Machine-learning estimates for materials that may not exist (not calculations).

Cs3KV4S4O24 [Pbcn, no. 60] / ML-r²SCAN / mean phonon frequency 450 cm-1
LiPaGeS4 [Imma, no. 74] / ML-r²SCAN+rVV10 shifted to the HSE06 gap / onset of direct absorption at 10 per μm 2.53 eV
HoB2N2 [I4/mmm, no. 139] / ML-r²SCAN / interband ε2 (0.5 eV) 7.3
LiBeAsO4 [I-4, no. 82] / ML-r²SCAN shifted to the HSE06 gap / refractive index at 589 nm (across c) 1.67
YAu/Ge(100) metal-semiconductor junction / ML-r²SCAN with HSE06 band edges (remark: this method failed a lab check) / hole barrier 0.40 eV
C17H13ClN4O [P-1, no. 2] / ML-r²SCAN shifted to the HSE06 gap / efficiency of an ideal solar cell 0.5 μm thick by direct absorption 0.6 %
InGaSb (25% In)/Al0.375Ga0.625As0.0625Sb0.9375 heterojunction (substrate: InAs0.4375Sb0.5625(001)) / ML-HSE06+SOC / estimated second layer's gap 0.538 eV
LaTi3O6 [Pmna, no. 53] / ML-r²SCAN+U shifted to the HSE06 gap / refractive index at 589 nm (along c) 2.50
Sm2ScCoNiSi3 [Cmc21] / ML-r²SCAN (remark: probably metallic, and in good metals electrons carry most of the heat) / minimum lattice thermal conductivity 0.95 W/(m K)
Ca2Sc6P [C2/m, no. 12] / ML-r²SCAN / reflectance (450 nm) 42.5 %
Tl2PbNpCl8 [P2/m, no. 10] / ML-r²SCAN shifted to the HSE06 gap+SOC / refractive index at 589 nm (along c) 2.02
Al6Fe13Sn [I4/mcm, no. 140] / ML-r²SCAN / density 6.41 g/cm³
Zr2PdIr [P2_1/m, no. 11] / ML-r²SCAN / interband ε2 (3 eV) 15.5
SrGdO2F [Pnma, no. 62] / ML-r²SCAN / minimum lattice thermal conductivity 0.89 W/(m K)
V3O2H5 [Immm, no. 71] / ML-r²SCAN+U shifted to the HSE06 gap / refractive index at 589 nm (along c) 2.65
La16Ni7TaO24F16 [P-1, no. 2] / ML-r²SCAN+U / magnetic moment 0.010 μB/atom